Surrogate-model predictions

α-V3S (110) on a tetragonal tantalum phosphide (001) substrate was studied in ML-estimated r²SCAN+rVV10, where its interfacial work of separation equals 4.03 J/m^2.

Within ML-estimated r²SCAN+rVV10, 4H silicon carbide (0001)B on an orthorhombic AlGaN2 (010) [wurtzite (10-10)] substrate is found to have an interfacial work of separation of 3.24 J/m^2.

hexagonal cobalt (10-10) on a cubic boron phosphide (111)B substrate was studied in ML-estimated r²SCAN+rVV10 (remark: this method failed a lab check: work of separation), where its interfacial work of separation equals 2.65 J/m^2.

Within ML-estimated r²SCAN+rVV10, rhombohedral NaInSe2 (10-11) on a trigonal praseodymium(III) oxide (01-11) substrate is found to have an interfacial work of separation of 0.9 J/m^2.

the calcium (111)/aluminum fluoride (11−20) interface was studied in ML-estimated r²SCAN+rVV10 (remark: this method failed a lab check: a work of adhesion's change between two substrates), where its interfacial work of separation equals 0.89 J/m^2.

I41/amd Sn(110) on R-3m RbLaO2(0001) was studied in ML-estimated r²SCAN+rVV10 (remark: this method failed a lab check: work of separation), where its interfacial work of separation equals 0.31 J/m^2.

Within ML-estimated r²SCAN+rVV10, L12 ScRh3 (100) on a cubic zinc gallate (100) substrate (remark: this method failed a lab check: work of separation) is found to have an interfacial work of separation of 2.93 J/m^2.

Within ML-estimated r²SCAN+rVV10, cubic iron (110) on a pyrite-type palladium diarsenide (110) substrate is found to have an interfacial work of separation of 2.82 J/m^2.

Within ML-estimated r²SCAN+rVV10, cubic YIr2 (100) on a monoclinic lanthanum disilicate (011) substrate (remark: this method failed a lab check: work of separation) is found to have an interfacial work of separation of 2.18 J/m^2.

tantalum nitride (10-10) (P-62m) on a tetragonal Pd4Se (001) substrate was studied in ML-estimated r²SCAN+rVV10, where its interfacial work of separation equals 3.78 J/m^2.

pyrochlore bismuth ruthenate (110) on a cubic potassium zinc fluoride (110) substrate was studied in ML-estimated r²SCAN+rVV10 (remark: this method failed a lab check: work of separation), where its interfacial work of separation equals 1.18 J/m^2.

cubic Laves phase MgCu2 (100) on a hexagonal titanium (10-10) substrate was studied in ML-estimated r²SCAN+rVV10, where its interfacial work of separation equals 3.38 J/m^2.